Estimates, from a fitted model

For each compound: ML-estimated average atomic volume [Å³]; ML-estimated Young's modulus [GPa]
Al7Si5Ir4: 14.73 216
GaFeNi2: 11.93 120
MnEr: 21.4 82
OsCs2Cl6: 29.6 15.6
Ag2C3O5N4: 13.04 21.4
K3GaP2: 30.2 27.3
CeTeSe4Cl: 28.3 38.8
Sm2Se2S: 25.2 87
Na3PSe3O: 23.3 25.6
P4/nmm LaGa2Cu: 20.1 107
AuSeBr8: 32.8 13.4
Au3NaRb2Br8: 32.4 15.7
GeCI3Br3: 36.9 12.3
TeFe2Zn3Pb3O14: 12.23 144
CuLaAsO: 17.60 108
RbBeF3: 16.19 31.1